| formula | functional | remark | effective workfunction Φ_eff [eV] |
|---|---|---|---|
| interface between crystalline Ta3NbC4 and Al2O3, with 2 O/nm² at the interface | ML-r2SCAN meta-GGA | a learned potential made the glass; this method failed a lab check | 4.89 |
| interface between MoTa and Al2O3 | ML-r2SCAN meta-GGA | a learned potential made the glass; this method failed a lab check | 3.92 |